These calculated values have been blurred a little, so none is exact.

For the conduction offset (film less substrate) of CaMg2N2(0001) on top of CaMg2Sb2(0001), approximate r2SCAN+rVV10 with HSE06 band edges yields about 1.40 eV.
For WS2(0001) on top of CdP2(100), approximate r2SCAN+rVV10 with HSE06 band edges gives the conduction offset (film less substrate) as -0.9 eV.
Note on PbO(100) on top of Na2HgO2(001): conduction offset (film less substrate) with approximate r2SCAN+rVV10 with HSE06 band edges is about 0.0 eV.
The conduction offset (film less substrate) that approximate r2SCAN+rVV10 with HSE06 band edges assigns to La2Hf2O7(110) on top of Ga2Se3(010) is 2.1 eV.
What does approximate r2SCAN+rVV10 with HSE06 band edges give for the conduction offset (film less substrate) of C2/m Al2O3(100) on F-43m BAs(110)? 2.37 eV.
The entry for MgO(100) on top of monoclinic Ga2O3(100) records the approximate r2SCAN+rVV10 with HSE06 band edges conduction offset (film less substrate) as 3.49 eV.
For reference, the approximate r2SCAN+rVV10 with HSE06 band edges conduction offset (film less substrate) for P3121 Te(10-10) on Imma MgB7(011) is about -0.92 eV.
Approximate r2SCAN+rVV10 with HSE06 band edges predicts the conduction offset (film less substrate) for Ga2Te5(101) on top of MgAl2C2(10-11) to be about -0.3 eV.
In this work, the conduction offset (film less substrate) for KInTe2(100) on top of Ge2Sb2Te5(0001) at the approximate r2SCAN+rVV10 with HSE06 band edges level is about 0.1 eV.
[approximate r2SCAN+rVV10 with HSE06 band edges] The conduction offset (film less substrate) for t-ZrO2(001) on top of CaNb2O6(010) is about 0.5 eV.
The entry for Na2S(111) on top of PbPo(111) records the approximate r2SCAN+rVV10 with HSE06 band edges conduction offset (film less substrate) as about 1.5 eV.
According to approximate r2SCAN+rVV10 with HSE06 band edges, the conduction offset (film less substrate) for InGaAs2(001) [zincblende (100)] on top of Ga2AsP(100) [zincblende (110)] equals -1.78 eV.
We report the approximate r2SCAN+rVV10 with HSE06 band edges conduction offset (film less substrate) for Fmmm Cs2P3(111) on F-43m GaSb(100) as about 0.56 eV.
Property: conduction offset (film less substrate); system: Fm-3m PbTe(111) on P63/mmc MoSe2(0001); approximate r2SCAN+rVV10 with HSE06 band edges value: about -0.92 eV.
Q: What is the approximate r2SCAN+rVV10 with HSE06 band edges conduction offset (film less substrate) for P3121 BiPO4(0001) on P-3m1 Ge2As2Te5(0001)? A: 1.6 eV.
Based on approximate r2SCAN+rVV10 with HSE06 band edges, the conduction offset (film less substrate) for t-ZrO2(001) on top of Ba3SiO5(001) is estimated at -1.58 eV.
The conduction offset (film less substrate) for Nd2O3(0001) on top of Sr2NI(0001) (remark: 4f levels left out), according to approximate r2SCAN+rVV10 with HSE06 band edges, is 2.08 eV.
